Estimates, from a fitted model

Columns: ML-estimated atomic volume [Å³/atom]; ML-estimated thermal conductivity [W/mK]; ML-estimated fusion temperature [K]; ML-estimated elastic modulus [GPa]; ML-estimated highest optical phonon frequency [cm⁻¹]
B6PH10FO15: 9.4, 2.1, 567, 42.6, 3032
potassium copper lead fluoride K2Cu2PbF8: 14.7, 1.2, 1003, 57, 535
V2Rb5SbO6F8: 17.6, 0.9, 789, 32.2, 972
RbInW1.9Cr0.1O8: 18.6, 2.6, 1281, 44.9, 1020
hexagonal Hf-Ga compound Hf4Ga3 [P6/mmm, No. 191]: 18.9, 14, 1909, 203, 291
Al4HCl6: 25, 2.0, 424, 16.9, 1260
BaCo(CO3)2: 12.2, 2.5, 1273, 78, 1465
SrH4C5I2NO: 16.5, 1.3, 709, 17.5, 3227
TbTiPt: 20, 5.6, 1873, 102, 239
orthorhombic Al2N2O3 [Pnma, No. 62]: 11.2, 9, 1338, 162, 1353
zirconium titanium antimonide Zr0.75Ti2.25Sb: 19.1, 9, 1824, 130, 306
triclinic Cr2Mg6Na2N8O [P-1, No. 2]: 12.2, 4.2, 1540, 139, 916
Bi7Cl11O5: 22, 0.69, 753, 47.5, 534
Fe2CuH4O2Cl8: 18.2, 1.7, 464, 22.3, 1785
rubidium nickel fluoride Rb3NiF5: 17.9, 1.8, 1136, 47.4, 425
In2H16O6Se5N2: 12.1, 1.1, 562, 25.6, 2807